# Neural-network predictions for known or invented materials (not simulated directly)

compound & symmetry & case & theory & remark & charge-state -1 formation energy (E$_{F}$ at the VB maximum) [eV] \\
\hline
InGa3As4 & P-43m & Be on Ga's site, in the growth that favours it most & ML-r²SCAN+rVV10 with HSE06 band edges & further charges may be stable & 0.74 \\
xenotime-type holmium(III) arsenate & - & N atom occupying an As lattice site, in the growth that favours it most & ML-r²SCAN with HSE06 band edges & further charges may be stable & 8.99 \\
monoclinic Bi(GaCrS$_{3}$)(CrS$_{3}$) & Cc & interstitial Ga, in the growth that favours it most & ML-r²SCAN+rVV10 with HSE06 band edges & further charges may be stable & 4.75 \\
monoclinic GaSi$_{3}$N$_{5}$ & Cm & interstitial N, in the growth that favours it most & ML-r²SCAN with HSE06 band edges & further charges may be stable & 8.04 \\
tetragonal CdZnSe$_{2}$ & I$\bar{4}$2d & F atom occupying a Se lattice site, in the growth that favours it most & ML-r²SCAN+rVV10 with HSE06 band edges & further charges may be stable & 3.21 \\
triclinic NdWO$_{4}$Br & P$\bar{1}$ & antisite Br on the O sublattice, in the growth that favours it most & ML-r²SCAN with HSE06 band edges & further charges may be stable & 5.43 \\
orthorhombic SrHfO$_{3}$ (strontium hafnium oxide) & Pnma & interstitial H, in the growth that favours it most & ML-r²SCAN with HSE06 band edges & further charges may be stable & 6.56 \\
BeSi3As2 & Cmc21 & Ni on As's site, in the growth that favours it most & ML-r²SCAN+rVV10 with HSE06 band edges & further charges may be stable & 2.55 \\